Approximate values: calculated results with some random noise added.

If you need the ΔEc (LaOCl relative to SiH) for LaOCl/SiH bilayer, approximate r²SCAN+rVV10 with HSE06 band edges gives about 0.35 eV.
In the case of PtSe2/MoTeS bilayer, the ΔEc (PtSe2 relative to MoTeS) from approximate r²SCAN+rVV10 with HSE06 band edges is about 0.84 eV.
The ΔEc (BiOI relative to GaGeTe) for BiOI on GaGeTe, according to approximate r²SCAN+rVV10 with HSE06 band edges, is about -1.4 eV.
For W0.25Mo0.75Se2/SnS bilayer, we find the approximate r²SCAN+rVV10 with HSE06 band edges ΔEc (Mo0.75W0.25Se2 relative to SnS) to be about -0.61 eV.
If you need the ΔEc (InSe relative to SnS2) for InSe/SnS2 bilayer, approximate r²SCAN+rVV10 with HSE06 band edges gives about 0.5 eV.
The approximate r²SCAN+rVV10 with HSE06 band edges result for the ΔEc (PtSTe relative to InSe) of PtSTe/InSe bilayer is about 0.1 eV.
In the case of W0.5Mo0.5Te2/PtTe2 bilayer, the ΔEc (Mo0.5W0.5Te2 relative to PtTe2) from approximate r²SCAN+rVV10 with HSE06 band edges is about 0.1 eV.
The entry for antimonene/W0.25Mo0.75Te2 bilayer records the approximate r²SCAN+rVV10 with HSE06 band edges ΔEc (antimonene relative to Mo0.75W0.25Te2) as about 0.57 eV.
Entry for SnSe2/HfSe3 bilayer: approximate r²SCAN+rVV10 with HSE06 band edges ΔEc (SnSe2 relative to HfSe3) = -0.56 eV.
Method: approximate r²SCAN+rVV10 with HSE06 band edges; property: ΔEc (WS2 relative to PtTe2); structure: WS2 on PtTe2; value: 0.20 eV.
According to approximate r²SCAN+rVV10 with HSE06 band edges, the ΔEc (ZrSe3 relative to InSe) for ZrSe3/InSe bilayer equals about -0.52 eV.
